Predictions of a model fitted to DFT for known or invented materials (not first-principles results):

Crystal  Space group  Theory  Single-crystal elastic constant C13 [GPa]
Nb-Sn compound Nb<sub>5</sub>Sn  Cmmm, no. 65  ML-r2SCAN  140
Mg4Ir5Sn  R3m  ML-r2SCAN  98
AgAlO2  P63/mmc  ML-r2SCAN+U  72
sodium oxide (NaO<sub>2</sub>)  P2<sub>1</sub>/c, no. 14  ML-r2SCAN  19
Ge<sub>3</sub>Te<sub>2</sub>Rh<sub>2</sub>Se<sub>3</sub>S<sub>3</sub>  P1, no. 1  ML-r2SCAN  18
C<sub>4</sub>H<sub>7</sub>K<sub>3</sub>O<sub>12</sub>V<sub>2</sub>  P-1, no. 2  ML-r2SCAN+rVV10  18
Hf-Ti-Pt compound HfTiPt<sub>6</sub>  P6<sub>3</sub>/mmc, no. 194  ML-r2SCAN  165
AlV<sub>6</sub>In<sub>3</sub>Se<sub>16</sub>O  Cm, no. 8  ML-r2SCAN  31